Calculated results with some random noise added

Formula  Space group  Case  Method  Remark  Result
4H-SiC  -  sulfur replacing carbon paired with vanadium replacing silicon  approximate HSE06  -  E_bind for S_{C}⁺² + vanadium_{Si}⁺¹ -> (S_{C}–vanadium_{Si})⁺³ (energy released on pairing) 0.22 eV
periclase (MgO)  -  gallium replacing magnesium paired with an oxygen monovacancy  approximate HSE06  -  E_bind for neutral defects (energy released on pairing) 1.1 eV
α-SnO  P4/nmm, #129  indium replacing tin paired with potassium replacing tin  approximate HSE06  -  E_bind for n-type limit, E_F = E_c (energy released on pairing) -0.13 eV
HfSiO4  I4_1/amd, #141  lanthanum replacing hafnium paired with phosphorus replacing silicon  approximate HSE06  La_Hf–P_Si(-4) has rearranged away from the named sites; some electrons of La_Hf–P_Si(-4) may be the host's own; La_Hf–P_Si(-4) may not be converged  trap level E_t − E_v (−2/−4) 6.51 eV
rhombohedral LaAlO3  R-3c  Mg on Al's site next to a vacancy of Al  approximate HSE06  the host may rearrange around Mg_Al–v_Al(0)  E_bind for neutral defects (energy released on pairing) 1.42 eV
diamond-cubic Ge  Fd-3m  B on Ge's site next to interstitial O  approximate HSE06  -  E_bind for neutral defects (energy released on pairing) 1.09 eV
monoclinic HfO2  P2_1/c, #14  lutetium replacing hafnium paired with zirconium replacing hafnium  approximate HSE06  -  trap level E_t − E_v (0/−1) 0.37 eV
ordered Hf0.5Zr0.5O2  Pc, #7  lanthanum replacing hafnium paired with tungsten replacing hafnium, ordered mixed crystal  approximate HSE06  -  trap level E_t − E_v (+2/+1) 0.76 eV
tetragonal SrTiO3  -  cobalt diffusing interstitially, doubly positive, unpaired electrons: 1  approximate HSE06  The search reached its limit of time before it had tried every likely hop, so a lower path is likelier than usual; If the spin changes on the way, to 3 unpaired electrons, the barrier in r2SCAN could be as low as 1.56 eV; If the spin changes on the way, to 3 unpaired electrons, the barrier in HSE06 could be as low as 1.48 eV  E_mig for 3D diffusion 1.89 eV
h-BN  P63/mmc  Be on B's site next to Mg on B's site  approximate HSE06  Be_B–Mg_B(+2) can rearrange into a lower defect; the host may rearrange around Be_B–Mg_B(+1)  trap level E_t − E_v (+2/+1) 0.81 eV
cubic diamond (C)  -  substitutional germanium dopant paired with a substitutional germanium dopant  approximate HSE06  -  E_bind for p-type limit, E_F = E_v (energy released on pairing) -2.44 eV
InGaZnO4  P2/m  F on O's site next to Sn on Ga's site, an ordered alloy  approximate HSE06  -  E_bind for F_{O}⁺¹ + Sn_{Ga}⁺¹ -> (F_{O}–Sn_{Ga})⁺² (energy released on pairing) -0.77 eV